Rough figures, taken from calculations and perturbed at random

crystal	symmetry	case	functional	remark	result
fcc Ni	-	H atom at an interstitial site	approximate r2SCAN	-	migration enthalpy (in all three dimensions) 0.37 eV
zinc-blende GaP	-	Te on P's site next to a vacancy of P	approximate HSE06	Te_P–v_P can rearrange into a lower defect; v_P can rearrange into a lower defect	binding energy for Te_P(+1) + v_P(+1) → Te_P–v_P(+2) 0.47 eV
wurtzite AlN	P63mc	Mg_Al-H_i complex	approximate HSE06	-	thermodynamic charge transition level (+1/0) from the valence band -0.03 eV
Hf0.5Zr0.5O2 in hafnia's polar orthorhombic form, with Hf and Zr in alternate (001) planes	-	Al atom occupying a Zr site paired with Sc on the Hf site	approximate HSE06	the host may rearrange around Al_Zr–Sc_Hf(0); Al_Zr–Sc_Hf can rearrange into a lower defect	0/-2 level, VBM-referenced 0.93 eV
hexagonal La2O3	P-3m1	Sr_La-V_La pair	approximate HSE06	the host may rearrange around Sr_La–v_La(0); the host may rearrange around Sr_La–v_La(-2)	transition level above valence band (0/-2) 1.38 eV
monoclinic HfO2	-	V_O defect with a single Mg atom replacing Hf as its nearest neighbour	approximate HSE06	the host may rearrange around Mg_Hf–v_O(+2); the host may rearrange around Mg_Hf(+2)	binding energy (positive if they attract) (Fermi level at the host's own trapped hole's level) 0.61 eV
SrTiO3	I4/mcm	interstitial Ru atom in charge state +1, tetragonal, unpaired electrons: 1	approximate r2SCAN	The search reached its limit of time before it had tried every likely hop, so a lower path is likelier than usual; The lowest form's or the saddle's largest moves, in the smaller cell and then in HSE06, add up to over 0.8 Å, so HSE06's value is less sure	migration barrier (in all three dimensions) 2.05 eV
monoclinic ZrO2	-	fluorine replacing an oxygen atom beside calcium in place of one zirconium atom	approximate HSE06	-	energy released by the reaction Ca_Zr(-2) + F_O(+1) → Ca_Zr–F_O(-1) 1.31 eV
molybdenite (MoS2)	P63/mmc	oxygen at a sulfur site paired with the sulfur vacancy	approximate HSE06	-	association energy for O_S(0) + v_S(0) → O_S–v_S(0) 0.03 eV
YF3	-	interstitial Cr carrying total charge 0, orthorhombic, unpaired electrons: 4	approximate r2SCAN	-	migration barrier (along [0 1 0]) 0.25 eV
rock-salt MgO	-	aluminum replacing a magnesium atom paired with a Sc_Mg substitution	approximate HSE06	-	E_B (neutral) -0.16 eV
diamond (C)	-	nearest-neighbor pair of an extra, interstitial carbon atom and substitutional aluminum on the carbon sublattice	approximate HSE06	the host may rearrange around Al_C–C_i(-3)	transition level above valence band (-2/-3) 4.95 eV